The numbers that follow are not calculations or measurements: all are machine-learned estimates of what the specified method would give. Some random noise has been added.

For the pairing energy (isolated neutral defects minus neutral pair, positive if bound) of the Sc_Mg substitutional defect next to Ga on the Mg sublattice in rock-salt MgO, ML-estimated HSE06 yields 0.75 eV.
The entry for SrTiO3 containing Na occupying one Sr site and the Au interstitial as nearest neighbours records the ML-estimated HSE06 neutral binding energy (referenced to the two isolated neutral defects, positive if pairing is favoured) as about 1.7 eV.
The ML-estimated HSE06 prediction for the binding energy (separated minus paired, all defects neutral) of a single Pt atom replacing Cu as a nearest neighbour of interstitial Cl in Cu2O (Pn-3m) is 1.19 eV.
Within ML-estimated HSE06, the binding energy (cost of moving the two defects far apart, all species neutral) for an empty C lattice site immediately neighbouring Ta on the Si sublattice in 4H-SiC comes to 2.0 eV.
Our ML-estimated HSE06 estimate of the binding energy for a pair of adjacent defects in ZrO2 (P21/c) comprising one Co atom in an interstitial position and an interstitial vanadium atom (remark: all defects neutral) is 0.2 eV.
According to ML-estimated HSE06, the defect-pair binding energy (all species neutral, positive for attraction) for a pair of adjacent defects in BeO (P63mc) comprising a single W atom replacing Be and a single Cr interstitial equals 1.52 eV.
[ML-estimated HSE06] The defect-pair binding energy for ZrSiO4 containing the V_Si defect and N substituting for O as nearest neighbours (remark: all defects neutral) is about 5.44 eV.
The table lists the ML-estimated HSE06 binding energy (energy released when two neutral defects form a neutral pair) for the Cr_i defect and Cl at a site normally held by O on neighbouring sites in Cu2O (Pn-3m) as 0.30 eV.
Within the ML-estimated HSE06 approximation, the complex binding energy (sum of the two neutral formation energies minus that of the neutral pair) for the Fe-on-Si substitution directly beside As at a site normally held by O in α-quartz SiO2 takes the value 2.73 eV.
The ML-estimated HSE06 binding energy (drop in energy from two distant neutral defects to one neutral pair) for one Te atom in place of a host O atom as a nearest neighbour of an extra Au atom between lattice sites in litharge-type SnO is about 0.1 eV.
Estimated defect-defect binding energy for Bi on the W sublattice with a single Si atom replacing S as its nearest neighbour in bulk 2H-WS2 (remark: all defects neutral) (ML-estimated HSE06): 0.7 eV.
The ML-estimated HSE06 number for the pair binding energy of the Mo_B substitutional defect immediately neighbouring the Cl interstitial in zinc-blende BAs (remark: all defects neutral) is about 3.1 eV.
Using ML-estimated HSE06, we find that the pairing energy (isolated neutral defects minus neutral pair, positive if bound) for interstitial Au next to In substituting for Hf in monoclinic HfO2 is 1.9 eV.
Result for a pair of adjacent defects in cuprite Cu2O comprising a single Bi atom replacing O and one O atom in an interstitial position, ML-estimated HSE06 level, neutral-pair binding energy: about 0.49 eV.
Using ML-estimated HSE06, we find that the defect binding energy (pair and separate parts all uncharged, positive means bound) for the Cu interstitial and the Nb_i defect on neighbouring sites in bixbyite Y2O3 is about 0.66 eV.
For the defect-pair binding energy of Si occupying one O site and a single La atom replacing Ge in adjacent positions in the GeO2 (P3121) lattice (remark: all defects neutral), ML-estimated HSE06 yields 2.1 eV.
